Estimated by a model fitted to DFT

## cubic ZrW₂(111) deposited on tetragonal hafnium dihydride (101)
ML-r2SCAN+rVV10 results
work of separation: 4.03 J/m2

## hexagonal hafnium(0001) deposited on cubic MgPd(110)
ML-r2SCAN+rVV10 results
work of separation: 3.2 J/m2

## Fm-3m Co2MnGe(110) on Cmc21 HfGeTe4(010)
ML-r2SCAN+rVV10 results
remark: this method failed a lab check: work of separation
work of separation: 1.17 J/m2

## B-terminated rhenium diboride (0001)–nickel monoaluminide (110) interface
ML-r2SCAN+rVV10 results
remark: this method has passed no lab check, and failed one on pairs that react
work of separation: 2.72 J/m2

## cubic molybdenum(110) deposited on rhombohedral RbLaSe₂(101̄4)
ML-r2SCAN+rVV10 results
remark: this method failed a lab check: work of separation
work of separation: 1.34 J/m2

## Cmcm TiSi2(010) on Cmcm Al2TiO5(011)
ML-r2SCAN+rVV10 results
remark: this method failed a lab check: work of separation
work of separation: 1.42 J/m2

## rhombohedral MgAl₂Se₄(0001) deposited on rhombohedral SrZrN₂(101̄4)
ML-r2SCAN+rVV10 results
work of separation: 0.45 J/m2

## P4/mmm MnPt(001) on I4/mmm Sr2TiO4(001)
ML-r2SCAN+rVV10 results
remark: this method failed a lab check: work of separation
work of separation: 1.44 J/m2

## P-31c Ti3O(0001) on Pm-3m PrB6(111)
ML-r2SCAN+rVV10 results
work of separation: 3.7 J/m2

## tetragonal dihafnium silicide (001) deposited on hexagonal zinc(0001)
ML-r2SCAN+rVV10 results
work of separation: 3.16 J/m2

## P4/nmm InBi(001) on P63/mmc Nb2AlC(0001)
ML-r2SCAN+rVV10 results
work of separation: 2.43 J/m2

## tetragonal V₈N(100) deposited on cubic indium arsenide (110)
ML-r2SCAN+rVV10 results
remark: this method failed a lab check: work of separation
work of separation: 2.97 J/m2

## cubic Co₂FeAl(110) deposited on orthorhombic cobalt digermanide (110)
ML-r2SCAN+rVV10 results
work of separation: 3.4 J/m2

## orthorhombic Ba₃P₄(110) deposited on cubic zinc gallate (100)
ML-r2SCAN+rVV10 results
work of separation: 1.66 J/m2

## I4/mmm Y2BiO2(101) on Cmcm ScSi(010)
ML-r2SCAN+rVV10 results
work of separation: 1.69 J/m2

## cubic PdGa(100) deposited on orthorhombic Sr₃SiO(010)
ML-r2SCAN+rVV10 results
remark: this method failed a lab check: work of separation
work of separation: 1.58 J/m2

## calcium titanate (001)–nickel(111) interface
ML-r2SCAN+rVV10 results
remark: this method failed a lab check: a work of adhesion's change between two substrates
work of separation: 1.28 J/m2

## tetragonal Ta₂Ni(110) deposited on cubic nickel(110)
ML-r2SCAN+rVV10 results
work of separation: 5.42 J/m2

## Cmcm YSi(010) on I41/amd HfSiO4(100)
ML-r2SCAN+rVV10 results
remark: this method failed a lab check: work of separation
work of separation: 1.02 J/m2

## tetragonal iron palladium (001) deposited on tetragonal CoPt(001)
ML-r2SCAN+rVV10 results
work of separation: 6.01 J/m2

## Al-terminated aluminum diboride (0001)–CuAu(101) interface
ML-r2SCAN+rVV10 results
remark: this method has passed no lab check, and failed one on pairs that react
work of separation: 2.88 J/m2

## orthorhombic FeAl₃Si₂(001) deposited on hexagonal molybdenum monocarbide (101̄0)
ML-r2SCAN+rVV10 results
work of separation: 3.41 J/m2

## cubic LaRh₂(111) deposited on cubic LuIr₂(111)
ML-r2SCAN+rVV10 results
work of separation: 3.95 J/m2

## cubic TiW(110) [bcc (110)] deposited on tetragonal silver pertechnetate (001)
ML-r2SCAN+rVV10 results
remark: this method failed a lab check: work of separation
work of separation: 4.03 J/m2